* β-AlGaO3/β-In0.5Ga1.5O3 on β-Ga2O3(010): an ML model of a dielectric-dependent hybrid + spin-orbit coupling (remark: this method failed a lab check) CBM of the second layer relative to the first layer -1.58 eV
* La₀.₅Y₀.₅Al₀.₅In₀.₅O₃/SrTiO₃ heterojunction on a (001) PrScO₃ substrate: an ML model of a dielectric-dependent hybrid + spin-orbit coupling (remark: this method failed a lab check) CBM of the second layer relative to the first layer -2.30 eV